Rough figures, taken from calculations and perturbed at random.

System: the Si-vacancy pair (Si_Ge–V_Ge) in tetragonal GeO2 (remark: the host may rearrange around Si_Ge–v_Ge(0); Si_Ge–v_Ge can rearrange into a lower defect; v_Ge(0) can rearrange into a lower defect; the host may rearrange around v_Ge(0); v_Ge can rearrange into a lower defect); functional: approximate DFT-HSE06; binding energy Eb for neutral pair from neutral constituents (positive if bound): 0.0 eV.
Turning to the vacancy-vacancy pair (V_O–V_O) in α-quartz GeO2, the approximate DFT-HSE06 binding energy Eb for neutral pair from neutral constituents (positive if bound) amounts to -0.19 eV.
The value we adopt for the approximate DFT-HSE06 binding energy Eb for neutral pair from neutral constituents (positive if bound) of the F-vacancy pair (F_O–V_O) in rutile SnO2 (P42/mnm) is about 0.46 eV.
For the N-Si pair (N_O–Si_Hf) in monoclinic HfO2 (P21/c), approximate DFT-HSE06 gives the binding energy Eb for neutral pair from neutral constituents (positive if bound) as 0.92 eV.
Approximate DFT-HSE06 predicts the binding energy Eb for neutral pair from neutral constituents (positive if bound) for the Mg-Mg pair (Mg_B–Mg_B) in h-BN (remark: Mg_B–Mg_B can rearrange into a lower defect) to be 2.4 eV.
Result for C on B's site next to interstitial H in BN (F-43m), approximate DFT-HSE06 level, binding energy Eb for neutral pair from neutral constituents (positive if bound): 4.3 eV.
Going by approximate DFT-HSE06, the binding energy Eb for neutral pair from neutral constituents (positive if bound) for the Ge-H pair (Ge_In–H_i) in bixbyite In2O3 (Ia-3) should be -0.5 eV.
